Machine-learning estimates, not calculations

According to estimated r²SCAN+rVV10, Pm-3m MgAu(100) on P2/c MgWO4(11-1) (remark: this method failed a lab check: work of separation) has a work of separation of 1.4 J/m2.
According to estimated r²SCAN+rVV10, Im-3m Ta(110) on P-4m2 AlInAs2(100) [zincblende (110)] (remark: this method failed a lab check: work of separation) has a work of separation of 2.7 J/m2.
At the estimated r²SCAN+rVV10 level, I4/mmm Y2BiO2(001) on Pm-3m VIr3(110) shows a work of separation of 3.2 J/m2.
At the estimated r²SCAN+rVV10 level, P63/mmc AuSn(10-11) on Cmmm Nb5B6(010) shows a work of separation of 3.3 J/m2.
At the estimated r²SCAN+rVV10 level, Pm-3m LaZn(111) on Pm-3m AuZn(110) shows a work of separation of 2.5 J/m2.
At the estimated r²SCAN+rVV10 level, L12 Ni3Si(110) deposited on zinc-blende AlSb(110) (remark: this method failed a lab check: work of separation) shows a work of separation of 3.1 J/m2.
According to estimated r²SCAN+rVV10, bcc Cr(110) deposited on tetragonal BaSe3(100) (remark: this method failed a lab check: work of separation) has a work of separation of 3 J/m2.
At the estimated r²SCAN+rVV10 level, tetragonal TaAs(001) deposited on hexagonal BaAg5(11-21) shows a work of separation of 1.9 J/m2.
According to estimated r²SCAN+rVV10, rhombohedral KPrO2(10-14) deposited on monoclinic ZrS3(001) has a work of separation of 0.6 J/m2.
At the estimated r²SCAN+rVV10 level, NaF(001) covered by Hf(0001) (remark: this method failed a lab check: a work of adhesion's change between two substrates) shows a work of separation of 0.6 J/m2.
According to estimated r²SCAN+rVV10, cubic TaN(100) deposited on cubic CoO(100) (remark: this method failed a lab check: work of separation) has a work of separation of 2.3 J/m2.
At the estimated r²SCAN+rVV10 level, orthorhombic perovskite NaMgF3(010) deposited on cubic GaP(100) shows a work of separation of 0.8 J/m2.
According to estimated r²SCAN+rVV10, bcc Mo(111) deposited on α2-Ti3Al(10-10) has a work of separation of 4.5 J/m2.
According to estimated r²SCAN+rVV10, hexagonal Pt2B(0001) deposited on trigonal NiTe2(0001) has a work of separation of 1.8 J/m2.
At the estimated r²SCAN+rVV10 level, orthorhombic PtSi(100) deposited on tetragonal BaTe2(100) (remark: this method failed a lab check: work of separation) shows a work of separation of 1.1 J/m2.
At the estimated r²SCAN+rVV10 level, P4/mbm V3B2(100) on P63/mmc Tm(10-10) shows a work of separation of 3.6 J/m2.